{"formula": "La3 S7 W1", "sg": "P21/m", "case": "(12-1) surface plane, from the bulk band edges", "xc": "ML-HSE06", "ionization potential [eV]": 5.1}
{"formula": "K2MgF4", "sg": "I4/mmm", "case": "(001) surface, from the bulk band edges", "xc": "ML-r²SCAN", "ionization potential [eV]": 6.7}
{"formula": "Ba3La4BTe3PS11", "sg": "Imm2", "case": "(110) surface, from the bulk band edges", "xc": "ML-r2SCAN+rVV10", "ionization potential [eV]": 5.1}
{"formula": "Ba6 O1 Se3 Te2", "sg": "C2/m", "case": "(512) surface plane, from the bulk band edges", "xc": "ML-HSE06", "ionization potential [eV]": 4.5}
{"formula": "Mg3Zr2O7", "sg": "Cmc21", "case": "(100) surface, from the bulk band edges", "xc": "ML-r²SCAN", "ionization potential [eV]": 6.3}
{"formula": "Al1 Ca2 O6 Sb1", "sg": "Fm-3m", "case": "(311) surface plane, from the bulk band edges", "xc": "ML-r²SCAN", "ionization potential [eV]": 5.8}
{"formula": "ordered SrSnAs0.5P1.5", "sg": "C2", "case": "(20-1) surface plane, from the bulk band edges", "xc": "ML-r²SCAN", "ionization potential [eV]": 4.0}
{"formula": "CsSrSb", "sg": "P4/nmm", "case": "(103) surface, from the bulk band edges", "xc": "ML-HSE06", "ionization potential [eV]": 3.2}
{"formula": "Rh1 Sb1 Te1", "sg": "Pca21", "case": "(012) surface plane, from the bulk band edges", "xc": "ML-HSE06", "ionization potential [eV]": 5.1}
{"formula": "Li1 Np1 S3 Tl1", "sg": "Cmcm", "case": "(010) surface plane, from the bulk band edges", "xc": "ML-HSE06", "ionization potential [eV]": 5.1}
{"formula": "Bi1 Ga1 O8 V2", "sg": "Cm", "case": "(010) surface plane, from the bulk band edges", "xc": "ML-r²SCAN", "ionization potential [eV]": 8.1}
{"formula": "Cs3 Mo1 O8 Re1", "sg": "R3m", "case": "(01-18) surface plane, from the bulk band edges", "xc": "ML-r²SCAN", "ionization potential [eV]": 6.1}